Machine-learning estimates, not calculations

* bixbyite In2O3, O at an interstitial site adjacent to Ta substituting for In: surrogate HSE06 association energy for Ta_In(+2) + O_i(0) → Ta_In–O_i(+2) 0.62 eV
* ZnTe, vacancy-assisted As on Zn sites (with V_Zn) [-2], zinc-blende: ML-predicted r2SCAN migration energy 1.66 eV
* silicon, interstitial Cu atom paired with As at a site normally held by Si at nearest-neighbour distance: ML-HSE06 (remark: shallow levels aren't counted) ε(+2/+1) referenced to the valence band edge 0.57 eV
* TaN [P-6m2], Cr_N with a neighbouring V_N, WC-type: ML-r2SCAN migration barrier 4.82 eV
* InGaZnO4 [P2/m], Ge_In-H_i complex, an ordered alloy: surrogate HSE06 binding energy associated with Ge_In(+1) + H_i(+1) → Ge_In–H_i(+2) -0.18 eV
* polar orthorhombic HfO2, interstitial Ag in the +2 charge state: surrogate r2SCAN rate-limiting migration barrier 1.69 eV
* theta-Al2O3, nearest-neighbour configuration of one Se atom in place of a host O atom and Se substituting for O: ML-HSE06 neutral-state association energy 0.24 eV
* zinc-blende GaAs, beryllium atom occupying a gallium site next to an extra, interstitial manganese atom: ML-predicted HSE06 binding energy for Be_Ga(-1) + Mn_i(+2) → Be_Ga–Mn_i(+1) 0.9 eV
* zinc-blende GaP, K_i-N_i complex: surrogate HSE06 energy lowering upon pairing, K_i(+1) + N_i(+1) → K_i–N_i(+2) 0.07 eV
* wurtzite GaN, P_N substitution next to W in place of one Ga atom: ML-HSE06 binding energy (positive if they attract) (between neutral defects) 0.56 eV
* AlN [P63mc], Mn migration by the interstitial mechanism, wurtzite, charge 0: ML-r2SCAN hopping barrier for long-range diffusion 1.31 eV
* sinoite (Si2N2O), Cl_N substitutional defect adjacent to one P atom in place of a host O atom: estimated HSE06 (remark: shallow levels aren't counted) position of the +2/+1 level above the VBM 1.11 eV
* wurtzite ZnO, nearest-neighbor pair of a vacancy on the Zn site and substitutional Ag on the Zn sublattice: ML-HSE06 (remark: shallow levels aren't counted) transition level below conduction band (+1/0) 2.14 eV
* h-BN [P63/mmc], complex of a Cl_N substitution and a Lu_B substitution: ML-predicted HSE06 (remark: shallow levels aren't counted) transition level above valence band (-1/-2) 5.42 eV
* β-Si3N4, substitutional Hf on the Si sublattice paired with Sc substituting for Si: ML-HSE06 binding energy (Fermi level at the valence band's top) 0.33 eV
* hexagonal La2O3 [P-3m1], complex of Sn substituting for La and a vacancy on the O site: ML-estimated HSE06 energy gain upon Sn_La(-1) + v_O(+1) → Sn_La–v_O(0) 0.71 eV